Approximate values from a learned model for possibly hypothetical materials:

With ML-r²SCAN, we obtain for B1 Cr2 Ir1 Zn1 in P4/mmm a resistivity–mean free path product along the best axis of 19.2 ×10⁻¹⁶ Ω m².
With ML-r²SCAN+rVV10, we obtain for Ba8BiP4 in P4mm a resistivity–mean free path product along the best axis of 210 ×10⁻¹⁶ Ω m².
Calculations on YGe2Sb2 in Pc with ML-r²SCAN yield a resistivity–mean free path product along the best axis of 24.7 ×10⁻¹⁶ Ω m².
Calculations on Mo7 S8 in P3m1 with ML-r²SCAN yield a resistivity–mean free path product along the best axis of 43.4 ×10⁻¹⁶ Ω m².